At the ML-DFT-r2SCAN level, Ru2Si/ZnSe (110) shows an interfacial energy σ of 1.41 J m-2.
At the ML-DFT-r2SCAN level, ZrRu2/AlP (001) shows an interfacial energy σ of 0.39 J m-2.
According to ML-DFT-r2SCAN, ZrVSi on Si(001) has an interfacial energy σ of 0.81 J m-2.
According to ML-DFT-r2SCAN, Fe3Si/Si (110), with In segregated at the interface has an interfacial energy σ of 1.96 J m-2.
According to ML-DFT-r2SCAN, PtGe/N-terminated diamond (110) has an interfacial energy σ of 5.07 J m-2.
At the ML-DFT-r2SCAN level, ScPd2Ga/InAlAs2 (110) shows an interfacial energy σ of 0.39 J m-2.
According to ML-DFT-r2SCAN, FeAl/3C-SiC (001) has an interfacial energy σ of 2.05 J m-2.
According to ML-DFT-r2SCAN, Cu2Sb on CdS(10-10) has an interfacial energy σ of 0.54 J m-2.
According to ML-DFT-r2SCAN, Re2P/Cd2SeTe (110) has an interfacial energy σ of 1.52 J m-2.
At the ML-DFT-r2SCAN level, CoSi on β-Ga2O3(010) shows an interfacial energy σ of 1.94 J m-2.
At the ML-DFT-r2SCAN level, Re/Si (001), with Al segregated at the interface shows an interfacial energy σ of 0.96 J m-2.
At the ML-DFT-r2SCAN level, ZrSi/H-terminated diamond (111) shows an interfacial energy σ of 0.91 J m-2.